Estimated by a model fitted to DFT

| compound | space group | case | method | remark | result |
|---|---|---|---|---|---|
| tetragonal SnO | P4/nmm, #129 | interstitial chromium diffusion, q=+1 | surrogate HSE | - | migration barrier 0.73 eV |
| MgO | - | bromine-vacancy pair (Br_O–v_O) | estimated HSE | shallow levels aren't counted | transition level above valence band (+2/+1) 3.28 eV |
| Ge | - | zirconium-germanium pair (Zr_Ge–Ge_i) | estimated HSE | shallow levels aren't counted | transition level above valence band (+2/0) 0.46 eV |
| β-Si3N4 | P63/m, #176 | interstitial niobium diffusion, q=+3 | surrogate HSE | - | migration barrier 0.87 eV |
| 4H-SiC | - | arsenic-beryllium pair (As_C–Be_Si) | surrogate HSE | - | binding energy (positive if they attract) (As_C(+1) + Be_Si(-2) → As_C–Be_Si(-1)) 1.93 eV |
| monoclinic HfO2 | P21/c, #14 | phosphorus-oxygen pair (P_O–O_i) | ML-predicted HSE | - | binding energy (positive if they attract) (P_O(-1) + O_i(0) → P_O–O_i(-1)) 2.18 eV |
| Si | - | chlorine-germanium pair (Cl_Si–Ge_Si) | ML-estimated HSE | - | binding energy (positive if they attract) (Cl_Si(+1) + Ge_Si(0) → Cl_Si–Ge_Si(+1)) 0.33 eV |
| zinc-blende InP | F-43m | Ga on In's site next to N on P's site | ML-predicted HSE | - | binding energy (positive if they attract) (Ga_In(0) + N_P(0) → Ga_In–N_P(0)) -0.11 eV |
| m-ZrO2 | - | yttrium-iron pair (Y_Zr–Fe_i) | surrogate HSE | shallow levels aren't counted | transition level above valence band (+1/0) 2.47 eV |
| fluorite-type CaF2 | Fm-3m, #225 | interstitial germanium diffusion, q=+2 | ML-predicted HSE | - | migration barrier 1.84 eV |
| AlN | - | complex of a sulfur atom occupying a nitrogen lattice site and a vanadium interstitial defect | estimated HSE | - | binding energy (positive if they attract) (S_N(+1) + vanadium_i(+2) → S_N–vanadium_i(+3)) -1.19 eV |
| theta-Al2O3 | C2/m, #12 | sulfur-sulfur pair (S_O–S_O) | ML-predicted HSE | - | binding energy (positive if they attract) (Fermi level at the conduction band's bottom) 0.12 eV |